Machine-learning estimates, not calculations

{"formula": "anatase TiO₂", "case": "Fe–Sc complex (Feᵢ–Sc_Ti)", "xc": "estimated HSE06 hybrid DFT", "remark": "shallow levels aren't counted", "transition level above valence band (+1/0) [eV]": 2.44}
{"formula": "wurtzite BeO", "case": "Li–Te complex (Liᵢ–Te_O)", "xc": "surrogate HSE06 hybrid DFT", "remark": "shallow levels aren't counted", "transition level above valence band (+4/+3) [eV]": 0.04}
{"formula": "alpha-Al₂O₃", "sg": "R3̄c, #167", "case": "Cr–Mg complex (Crᵢ–Mg_Al)", "xc": "ML-predicted HSE06 hybrid DFT", "remark": "shallow levels aren't counted", "transition level above valence band (+1/0) [eV]": 3.98}
{"formula": "zinc-blende Si₀.₅Ge₀.₅", "sg": "F4̄3m, #216", "case": "N–Sn complex (Nᵢ–Sn_Ge), alloy in an ordered configuration", "xc": "estimated HSE06 hybrid DFT", "remark": "shallow levels aren't counted", "transition level above valence band (0/-1) [eV]": 0.62}